Properties predicted by machine learning

According to ML-r2SCAN, Ba2AgBiO6 [Fddd] has a mean phonon frequency of 270 cm-1.
At the ML-r2SCAN level, FrHF2 [I4/mcm] (at 300 K) shows a tunnelling percent of conductivity of 16.0.
At the ML-r²SCAN+rVV10 level, PbLa4Se5 [C2/m] shows a cohesive energy of 5.41 eV/atom.
At the ML-r2SCAN level, RbYP4O12 [P21] shows a largest longitudinal d of 4.1 pC/N.
At the ML-r2SCAN level, La3Cr8Ga4N2O2 [R3] shows a lead of parallel spins over the best other order of -232 meV per magnetic atom.
According to ML-r2SCAN, PrMgSi2 [I41/amd] has a colour CIELAB (L*) of 77.4.
At the ML-r²SCAN+U level, Ni2(TeO3)F2 [Pnma] shows a magnetisation of 0.003 T.
At the ML-r2SCAN level, HfZrSb [Pnma] shows a states at Fermi level with spin-orbit coupling of 0.65 per eV per atom.
According to ML-r2SCAN, Sc2FeCo2 [Immm] has a resistivity times mean free path of 16.5 ×10⁻¹⁶ Ω m².
According to ML-r2SCAN, Hf2PdPt [Amm2] has an interband ε2 (1.5 eV) of 24.7.
At the ML-r2SCAN level, SrAgAu2Ga2 [P-3m1] shows an interband ε2 (3 eV) of 9.3.
According to ML-r²SCAN with spin–orbit coupling, SrBiCl5 [C2/c] has a conduction spin splitting coefficient α of 0.0000 eV Å.
According to ML-r²SCAN+U, Tl2FeVF6 [I4/mmm] has an electron mass (in the ab plane) of 0.55 m_e.
According to ML-r2SCAN, Mg15MoSi16O48 [Cm] has a Young's modulus of 286 GPa.
At the ML-r2SCAN level, Ti5Co6Ir2Os4Pd3 [I-4] shows a longitudinal sound speed of 5.43 km/s.
At the ML-r2SCAN level, BaPtWO6 [P312] shows an electron mass (in the ab plane) of 2.22 m_e.
According to ML-r²SCAN+rVV10, SrThAs2S8 [P42/mbc] has a Young's modulus of 45.7 GPa.
At the ML-r²SCAN shifted to the HSE06 gap with spin–orbit coupling level, ordered Rb0.75Cs0.25Br [I4/mmm] shows a refractive index at 589 nm (across c) of 1.63.
According to ML-r2SCAN, Y5Ge2Sb2 [Cmce] has an elastic constant (C11) of 130 GPa.
According to ML-r²SCAN with spin–orbit coupling, W3SeBr3ClF12 [P-1] has a valence spin splitting coefficient α of 0.0000 eV Å.
According to ML-r2SCAN, MgTi2Cr2Pt2Rh7 [P4/mmm] (remark: probably metallic, and in good metals electrons carry most of the heat) has a minimum lattice thermal conductivity of 1.11 W/(m K).
According to ML-r2SCAN, Sc5AlZn4 [P4/mmm] (remark: probably metallic, and in good metals electrons carry most of the heat) has a minimum lattice thermal conductivity of 0.97 W/(m K).
According to ML-r2SCAN, Ti3N2 [Pnma] has a hydrostatic bulk modulus of 228 GPa.
At the ML-r2SCAN level, HfCoCu [P4/nmm] shows a lowest plasma frequency of 2.63 eV.
According to ML-r2SCAN, RbLiHgF6 [P312] has an estimated band gap with spin-orbit coupling of 1.21 eV.
At the ML-r²SCAN+U level, CaW2Se6 [P1] shows a Poisson ratio of 0.281.
According to ML-HSE06, ZrMn2Hf2O8 [C2/m] has a lead of parallel spins over the best other order of -20 meV per magnetic atom.
According to ML-r2SCAN, LaMg4Al3Ni6 [Amm2] has a hydrostatic bulk modulus of 95 GPa.
According to ML-r2SCAN, HfCuAgSi2 [I-4m2] has a reflectance (550 nm) of 49.8 %.
According to ML-r²SCAN+rVV10 shifted to the HSE06 gap, Rb2MnTe2 [Immm] has a refractive index at long wavelengths of 2.13.
According to ML-HSE06+D3, Cu2BeSiTe4 [Pc] has a volume of 24.0 Å³/atom.
At the ML-r2SCAN level, SrGa4O7 [C2/c] shows an elastic constant (C66) of 32.7 GPa.